Hf₂CPo (P1, #1) was studied in ML-r²SCAN, where its reflectance (633 nm) equals 45.9 %.